Approximate values from a learned model for real and hypothetical materials

compound & symmetry & system & method & tensile surface stress averaged over directions [N/m] \\
\hline
orthorhombic ScNiIn(011) surface & Pmma & - & ML-DFT-r2SCAN & 1.08 \\
triclinic Ca2Te4O11(010) surface & P-1 & - & ML-DFT-r2SCAN & 0.20 \\
Sc4MnAl2Bi2Au & I4mm & (001) surface & ML-r²SCAN+rVV10 & 1.37 \\
orthorhombic MgZnO2(100) surface & Pmc21 & - & ML-r²SCAN+rVV10 & -1.03 \\
monoclinic Sr26Ge7Bi21O2(111) surface & C2/m & - & ML-DFT-r2SCAN & 0.38 \\
tetragonal Tl4SrTe3(100) surface & I4/mcm & - & ML-r²SCAN+rVV10 & 0.22 \\
tetragonal La3Ni2P2C3(101) surface & I4/mmm & - & ML-DFT-r2SCAN & 0.68 \\
orthorhombic La3Rh2Ga2(100) surface & Pbcm & - & ML-DFT-r2SCAN & 1.07 \\